| Formula | Space group | Theory | RI (long-wavelength limit) |
|---|---|---|---|
| monoclinic Cs$_3$TlAc$_2$S$_6$ | C2/m, No. 12 | ML-r²SCAN+rVV10 shifted to the HSE06 gap | 2.24 |
| AcAgSSe | R-3m | ML-r²SCAN+rVV10 shifted to the HSE06 gap | 2.54 |
| YMnCrO5 | P21/c | ML-r²SCAN+U shifted to the HSE06 gap | 2.45 |
| monoclinic C$_{10}$H$_7$FN$_2$O$_2$ | P2$_1$, No. 4 | ML-r²SCAN+rVV10 shifted to the HSE06 gap | 1.80 |
| monoclinic Ag$_4$CdPb$_2$S$_7$ | Cc, No. 9 | ML-r²SCAN shifted to the HSE06 gap | 3.01 |
| orthorhombic Al$_{11}$Ga$_{21}$Sb$_6$P$_{26}$ | C222, No. 21 | ML-r²SCAN+rVV10 shifted to the HSE06 gap | 3.08 |
| Rb3H4I3F6 | Cm | ML-r²SCAN+rVV10 shifted to the HSE06 gap | 1.68 |
| triclinic RuPSe$_2$S | P$\bar{1}$, No. 2 | ML-r²SCAN+rVV10 shifted to the HSE06 gap | 3.10 |
| triclinic C$_{10}$H$_7$F$_3$N$_2$Si$_2$As | P$\bar{1}$, No. 2 | ML-r²SCAN+rVV10 shifted to the HSE06 gap | 1.96 |
| Cs2I3O8(IO3) | P63 | ML-r²SCAN shifted to the HSE06 gap | 1.93 |
| Ti10TlO16 | P21212 | ML-r²SCAN+U shifted to the HSE06 gap | 2.56 |
| triclinic SrBi$_2$(SeO$_3$)$_4$ | P$\bar{1}$, No. 2 | ML-r²SCAN shifted to the HSE06 gap | 1.99 |